These calculated values have been blurred a little, so none is exact

α-Al2O3, C_Al-C_Al pair / approximate HSE06 / pair binding energy (C_Al(+1) + C_Al(+2) → C_Al–C_Al(+3)) 1.37 eV
GaP (F-43m), interstitial Zr diffusion, zinc-blende, charge +1, unpaired electrons: 3 / approximate r2SCAN (remark: If the spin changes on the way, to 1 unpaired electrons, the barrier in r2SCAN could be as low as 1.49 eV; If the spin changes on the way, to 1 unpaired electrons, the barrier in HSE06 could be as low as 1.59 eV) / migration barrier (in all three dimensions) 2.29 eV
C (Fd-3m), C vacancy / approximate HSE06 / thermodynamic charge transition level (0/-1) from the valence band 2.36 eV
β-Si3N4 (P63/m), B at a site normally held by Si directly beside one B atom in place of a host Si atom / approximate HSE06 / equilibrium binding energy at the conduction band's bottom -0.7 eV
HfZrO4 (Pc), one C atom in place of a host O atom and the F-on-O substitution side by side, an ordered alloy / approximate HSE06 (remark: the host may rearrange around C_O–F_O(+5)) / +5/+3 level relative to the VBM 2.78 eV
α-GaN, C on the Ga site next to a F_N substitution / approximate HSE06 / +2/0 ionization level above the VBM 3.09 eV
alpha-quartz SiO2 (P3221), Zr-on-Si substitution next to S substituting for O / approximate HSE06 (remark: the host may rearrange around S_O–Zr_Si(+2); S_O(+2) may not be converged; the host may rearrange around S_O(+2)) / energy lowering upon pairing, S_O(+2) + Zr_Si(0) → S_O–Zr_Si(+2) 2.24 eV
polar orthorhombic HfO2 (Pca21), complex of a Ta_Hf substitution and Zr on the Hf site / approximate HSE06 (remark: some electrons of Ta_Hf–Zr_Hf(-4) may be the host's own; some electrons of Ta_Hf–Zr_Hf(-5) may be the host's own; Ta_Hf–Zr_Hf(-5) may not be converged) / depth of the -4/-5 level below the CBM 0.21 eV
CdTe (F-43m), Al on the Cd site paired with a Cd vacancy carrying total charge -1, zinc-blende / approximate HSE06 / diffusion barrier (in all three dimensions) 2.08 eV
rhombohedral LaAlO3 (R-3c), vacancy of La next to interstitial H / approximate HSE06 (remark: the host may rearrange around v_La–H_i(0)) / charge transition level (0/-2) below the conduction band minimum 5 eV
hexagonal La2O3, F_O-Si_La pair / approximate HSE06 (remark: some electrons of F_O–Si_La(-5) may be the host's own; F_O–Si_La(-5) may not be converged; the host may rearrange around F_O–Si_La(-5)) / binding energy with the Fermi level at the conduction band's bottom 2.69 eV
monoclinic ZrO2, Al substituting for Zr next to substitutional Ta on the Zr sublattice / approximate HSE06 (remark: the host may rearrange around Al_Zr–Ta_Zr(+2); the host may rearrange around Al_Zr(+1)) / pair binding energy at total charge +2 -0.13 eV
InGaZnO4 (P2/m), vacancy of In next to a vacancy of O, an ordered alloy / approximate HSE06 (remark: the host may rearrange around v_In(0)) / binding energy (positive if they attract) (between neutral defects) 4.01 eV
alpha-quartz GeO2 (P3121), complex of Hf occupying one Ge site and one Hf atom in place of a host Ge atom at nearest-neighbour separation / approximate HSE06 / CBM-referenced depth of ε(+1/0) 4.76 eV
diamond cubic Si, Au_Si substitutional defect and F at an interstitial site side by side / approximate HSE06 / reaction energy gain for Au_Si(0) + F_i(+1) → Au_Si–F_i(+1) 0.89 eV
C-type Sc2O3, nearest-neighbor pair of an oxygen vacancy and a vacancy on the oxygen site / approximate HSE06 (remark: at or just beyond a band edge in HSE06) / location of ε(-1/-2) above the valence band edge 5.62 eV
wurtzite BeO, B on the Be sublattice as a nearest neighbour of a vacancy left by a missing Be atom / approximate HSE06 / transition level above valence band (0/-1) 1.9 eV
wurtzite AlN (P63mc), complex of Hf on the Al site and a missing Al atom / approximate HSE06 (remark: v_Al can rearrange into a lower defect) / binding energy (positive if they attract) (Hf_Al(+1) + v_Al(+1) → Hf_Al–v_Al(+2)) -0.69 eV
bulk 2H-WS2, diffusing Ge interstitials, q = +2 / approximate r2SCAN (remark: r2SCAN's barrier changed by -0.18 eV from the smaller supercell to the larger, so it may not be converged in the cell's size) / migration barrier (within the (0 0 1) plane) 1 eV
4H-SiC, nearest-neighbor pair of interstitial H and interstitial C / approximate HSE06 / charge transition level (0/-1) below the conduction band minimum 0.44 eV
Ge-I, Al_Ge-Si_Ge pair / approximate HSE06 / complex binding energy for total charge -1 -0.19 eV
orthorhombic Si2N2O, B occupying one Si site in the first coordination shell of one F atom in place of a host O atom / approximate HSE06 / binding energy (positive if they attract) (Fermi level at the valence band's top) 1.68 eV
hafnon, HfSiO4, titanium replacing a hafnium atom beside boron in place of one silicon atom / approximate HSE06 (remark: the host may rearrange around B_Si–Ti_Hf(+2)) / binding energy associated with B_Si(+1) + Ti_Hf(+1) → B_Si–Ti_Hf(+2) 0.09 eV
ZnSe (F-43m), W_i, q = +3, zinc-blende, unpaired electrons: 3 / approximate r2SCAN / energy barrier for diffusion (excluding formation) (in all three dimensions) 1.59 eV